ML-DFT (r2SCAN) predicts that orthorhombic K3MnO3Se (space group No. 21) (at 300 K) has a thermal diffusivity due to phonons of 0.50 mm²/s.

ML-r2SCAN+rVV10 gives orthorhombic TaSbSeO7 (space group No. 31) (at 300 K) a thermal diffusivity due to phonons of 0.93 mm²/s.

ML-DFT (r2SCAN) gives monoclinic CaMn2GeN4 (space group No. 14) (at 300 K) a thermal diffusivity due to phonons of 2.12 mm²/s.

ML-r2SCAN+U predicts that BaSrAl2Fe2O8 (space group R3) (at 300 K) has a thermal diffusivity due to phonons of 0.76 mm²/s.

ML-DFT (r2SCAN) predicts that KRa2Sm4ClO12 (space group Pna21) (at 300 K) has a thermal diffusivity due to phonons of 0.69 mm²/s.

ML-DFT (r2SCAN) gives Dy3NiScSe7 (space group P63) (at 300 K) a thermal diffusivity due to phonons of 0.63 mm²/s.

ML-DFT (r2SCAN) predicts that orthorhombic CsCa6V3N12 (space group No. 64) (at 300 K) has a thermal diffusivity due to phonons of 1.28 mm²/s.

ML-DFT (r2SCAN) predicts that triclinic Y4Bi2O9 (space group No. 1) (at 300 K) has a thermal diffusivity due to phonons of 0.96 mm²/s.

ML-DFT (r2SCAN) gives rhombohedral ordered Na0.5Li0.5LaO2 (space group No. 166) (at 300 K) a thermal diffusivity due to phonons of 1.00 mm²/s.

ML-DFT (r2SCAN) predicts that tetragonal Ag2NiSbS4 (space group No. 121) (at 300 K) has a thermal diffusivity due to phonons of 0.53 mm²/s.

ML-r2SCAN+U gives orthorhombic Na2CrF6 (space group No. 65) (at 300 K) a thermal diffusivity due to phonons of 0.72 mm²/s.

ML-r2SCAN+rVV10 predicts that Ti2Sb2S7 (space group Imm2) (at 300 K) has a thermal diffusivity due to phonons of 1.09 mm²/s.

ML-DFT (r2SCAN) predicts that monoclinic RbLaMo2O8 (space group No. 12) (at 300 K) has a thermal diffusivity due to phonons of 0.74 mm²/s.

ML-DFT (r2SCAN) gives triclinic Cs4Ba4Sc2SiAs4O19 (space group No. 1) (at 300 K) a thermal diffusivity due to phonons of 0.51 mm²/s.

ML-DFT (r2SCAN) gives monoclinic LaHg2Bi3Se8 (space group No. 15) (at 300 K) a thermal diffusivity due to phonons of 0.377 mm²/s.

ML-r2SCAN+U predicts that Ni5Mn2O8 (space group Immm) (at 300 K) has a thermal diffusivity due to phonons of 4.9 mm²/s.

ML-DFT (r2SCAN) gives Sr5Lu2Nb2NiO14 (space group Pnma) (at 300 K) a thermal diffusivity due to phonons of 0.93 mm²/s.

ML-DFT (r2SCAN) predicts that triclinic Al2MnSiS4 (space group No. 2) (at 300 K) has a thermal diffusivity due to phonons of 4.3 mm²/s.

ML-DFT (r2SCAN) predicts that orthorhombic Sr2Gd(CO3)2F3 (space group No. 60) (at 300 K) has a thermal diffusivity due to phonons of 0.69 mm²/s.

ML-r2SCAN+rVV10 predicts that orthorhombic ZrSn2Se4 (space group No. 55) (at 300 K) has a thermal diffusivity due to phonons of 0.94 mm²/s.

ML-DFT (r2SCAN) gives monoclinic SrMg2Lu2N4 (space group No. 8) (at 300 K) a thermal diffusivity due to phonons of 2.77 mm²/s.

ML-r2SCAN+rVV10 predicts that NaBaInTe2 (space group P3m1) (at 300 K) has a thermal diffusivity due to phonons of 1.04 mm²/s.

ML-DFT (r2SCAN) gives triclinic Al6Zn3CoS13 (space group No. 2) (at 300 K) a thermal diffusivity due to phonons of 3.43 mm²/s.

ML-r2SCAN+U predicts that orthorhombic MnPO4 (space group No. 63) (at 300 K) has a thermal diffusivity due to phonons of 4.2 mm²/s.